Surrogate-model predictions

ScAl₃(111) deposited on ZrS₂(0001) by ML-r²SCAN+rVV10 (remark: this method failed a lab check: work of separation) → work of interfacial separation 0.8 J m⁻²
P-31m Ta2N(10-10) on Pnma NiGe(011) by ML-r²SCAN+rVV10 → work of interfacial separation 2.9 J m⁻²
Nb₄O₅(101) deposited on Hf₂Ge(101) by ML-r²SCAN+rVV10 → work of interfacial separation 3.2 J m⁻²
Zr(0001) deposited on PbSe(100) by ML-r²SCAN+rVV10 (remark: this method failed a lab check: work of separation) → work of interfacial separation 2.5 J m⁻²
P6/mmm LaGa2(0001) on Fd-3m LaRu2(100) by ML-r²SCAN+rVV10 → work of interfacial separation 2.9 J m⁻²
V₃Si(110) deposited on MgAg(110) by ML-r²SCAN+rVV10 → work of interfacial separation 2.8 J m⁻²
V₃B₄(001) deposited on Sn(101) by ML-r²SCAN+rVV10 → work of interfacial separation 3.3 J m⁻²
Ti(0001) deposited on Ni₃P(110) by ML-r²SCAN+rVV10 → work of interfacial separation 4.3 J m⁻²
TaTe₄(100) deposited on bcc W(110) by ML-r²SCAN+rVV10 → work of interfacial separation 2.1 J m⁻²
bcc W(111) deposited on La₂BiO₂(101) by ML-r²SCAN+rVV10 → work of interfacial separation 2.5 J m⁻²
Sb₂S₃(100) deposited on AlAs(110) by ML-r²SCAN+rVV10 → work of interfacial separation 0.5 J m⁻²
P3121 Se(10-10) on I4/mmm Cs2HgO2(101) by ML-r²SCAN+rVV10 → work of interfacial separation 0.3 J m⁻²
TiW(111) [bcc (111)] deposited on Ta(111) by ML-r²SCAN+rVV10 → work of interfacial separation 6.9 J m⁻²
FePt(001) deposited on K(110) by ML-r²SCAN+rVV10 → work of interfacial separation 1.3 J m⁻²
Pa(101) deposited on ErMg(100) by ML-r²SCAN+rVV10 → work of interfacial separation 2.5 J m⁻²
R3m NiS(10-11) on P63/mmc Zr2InN(0001) by ML-r²SCAN+rVV10 → work of interfacial separation 4 J m⁻²
W₂C(010) deposited on Zr(10-10) by ML-r²SCAN+rVV10 → work of interfacial separation 5.4 J m⁻²
R-3m B13C2(0001) on P-3m1 Ba3MgNb2O9(0001) by ML-r²SCAN+rVV10 (remark: this method failed a lab check: work of separation) → work of interfacial separation 3.4 J m⁻²
bcc W(110) deposited on Bi(01-15) by ML-r²SCAN+rVV10 → work of interfacial separation 2.4 J m⁻²
WTe₂(001) deposited on PtSb(10-11) by ML-r²SCAN+rVV10 → work of interfacial separation 0.8 J m⁻²
In(101) deposited on VNi₃(101) by ML-r²SCAN+rVV10 → work of interfacial separation 3.3 J m⁻²
Sn(100) deposited on TiGe₂(010) by ML-r²SCAN+rVV10 → work of interfacial separation 1.3 J m⁻²
MgPd(111) deposited on PdCoO₂(0001) by ML-r²SCAN+rVV10 → work of interfacial separation 3.8 J m⁻²
R-3m LiPb(10-11) on I41md NbAs(001) by ML-r²SCAN+rVV10 → work of interfacial separation 2.7 J m⁻²